# Values estimated by a neural network for possibly hypothetical materials

With ML-r²SCAN+rVV10, we obtain for a neutral Sb vacancy in In4SbAs3 (P-43m) (Sb-rich) a formation energy of 2.6 eV.

With ML-r²SCAN+rVV10, we obtain for Ce(111) on top of Y<sub>2</sub>Si<sub>2</sub>O<sub>7</sub>(111) (remark: this method failed a lab check) a work of separation of 1.4 J/m².

Calculations on the Ti<sub>3</sub>Ga/GaN(000-1) interface with ML-r²SCAN with HSE06 band edges (remark: this method failed a lab check) yield an electron barrier of 0.3 eV.

Calculations on a Ca<sub>0.5</sub>Sr<sub>0.5</sub>GeO<sub>3</sub>/SrZrO<sub>3</sub> heterostructure grown on LaAl<sub>0.25</sub>Sc<sub>0.75</sub>O<sub>3</sub>(001) with an ML model of a dielectric-dependent hybrid+SOC (remark: this method failed a lab check) yield a hole barrier from the first layer into the second of 0.6 eV.